# Learned estimates of DFT results for possibly hypothetical materials

Calculations on the (010) surface of AcVO3 in Imma (from the bulk band edges) with ML-r2SCAN+U yield an ionization potential of 3.89 eV.
With ML-DFT (r2SCAN), we obtain for S and Se on each other's sites in Mg5Se4S in Immm (charge: 0) a formation energy of a close antisite pair of -0.09 eV.
With ML-hybrid DFT (HSE06), we obtain for SnO5P in P-42m a high-frequency dielectric constant ε∞ of 2.98.
Calculations on GaAuS2 in Fdd2 (temperature: 300) with ML-DFT (r2SCAN) yield a κL (avg., isotopically pure, 300 K, r2SCAN-BTE) of 2.32 W/m·K.
Calculations on Sc2Fe2CuAg9 in Pmma with ML-DFT (r2SCAN) yield a formation energy per atom of -0.01 eV per atom.
With ML-DFT (r2SCAN), we obtain for glassy Si-Ta-O-N (cation ratio Si:Ta = 89:11, N/(N+O) = 0.06) (remark: a learned potential made the glass) a predicted band gap including tail states of 3.33 eV.
Calculations on V_{O} in CeC2O6 in I-42d with ML-DD-RSH-CAM (remark: further charges may be stable) yield a (0/−1) level relative to the valence band maximum of 3.91 eV.
With ML-hybrid DFT (HSE06), we obtain for RuTiSi2As6 in R3 a predicted Eg of 0.78 eV.
Calculations on Sn2K2S3 in P2_13 with ML-r2SCAN, quasi-harmonic to first order yield a mean linear thermal expansion coefficient at 300 K from r2SCAN of 28.8 10⁻⁶/K.
With ML-hybrid DFT (HSE06), we obtain for CrTe4 in P4/mcc a predicted Eg of 0.00 eV.
Calculations on Mg4Zn4CuAsPt in Pm with ML-DFT (r2SCAN) yield a shear modulus μ of 34.9 GPa.
With ML-r2SCAN+rVV10, we obtain for C2/m Nb6C5(110) on R-3 CaSnO3(0001) (remark: this method failed a lab check) a work of separation of 1.65 J/m^2.
With ML-r2SCAN+rVV10, we obtain for glassy GeSiTe (atomic ratio Ge:Si:Te = 3:31:66) (remark: a learned potential made the glass) a per-atom formation energy of 0.03 eV per atom.
With an ML model of the study of a defect (r2SCAN, against HSE06's band edges, with one trapped carrier's self-interaction removed), we obtain for Tm_{Cd} in InCd2NaS4 in I-42m (remark: further charges may be stable) a ΔHf of the defect at EF = E_VBM + Eg/2 in its most favorable growth limit of 0.46 eV.
With ML-HSE06 + SOC, we obtain for GaAs0.75Sb0.25/In0.0625Al0.9375P on GaAs(110) (remark: this method failed a lab check) a conduction band step from the first layer to the second layer of -0.20 eV.
Calculations on Ir3NiAl3MnLa8(100) in C2/m with ML-DFT (r2SCAN) yield a surface formation energy of 0.86 J/m^2.
Calculations on In0.25Ga0.75As/InAs0.125P0.875 on AlAs0.6875Sb0.3125(001) with ML-HSE06 + SOC (remark: this method failed a lab check) yield a conduction band step from the first layer to the second layer of 0.15 eV.
With ML-HSE06 + SOC, we obtain for AlAs0.3125P0.6875/In0.3125Al0.6875As on GaAs(001) (remark: this method failed a lab check) a valence band step from the second layer to the first layer of -0.54 eV.
Calculations on Li_{Mg} in Mg2SeS in Pmmn with an ML model of the study of a defect (r2SCAN, against HSE06's band edges, with one trapped carrier's self-interaction removed) (remark: further charges may be stable) yield a ΔHf of the defect at EF = E_VBM + Eg/2 in its most favorable growth limit of -0.43 eV.
With ML-DFT (r2SCAN), we obtain for Be3GePN5 in C2 a B0 of 229 GPa.
With ML-DFT (r2SCAN), we obtain for glassy Al23Sr11.5Si6.6O59 (remark: a learned potential made the glass) a ΔE_form of -3.17 eV per atom.
With ML-r2SCAN+rVV10, we obtain for C16H20Br2FeCaN6O2 in P-1 a predicted Eg of 2.48 eV.
Calculations on RbMn(PO4)(OH) in P-1 with ML-DFT (r2SCAN) yield a B0 of 56 GPa.
With ML-DFT (r2SCAN), we obtain for the (11-1) surface of Nb3Ga3Co3Cu3Te2W in C2/m a WF of 4.30 eV.